ML-r2SCAN meta-GGA predicts that Zr₈PdBi₂ intermetallic [C2/m] has a formation energy per atom of -0.3 eV/atom.
ML-r2SCAN with HSE06 band edges gives interstitial H in CaIr2P2 [P3221] (in the growth that favours it most) (remark: further charges may be stable) a defect formation energy E^f for a mid-gap Fermi level of 1.3 eV.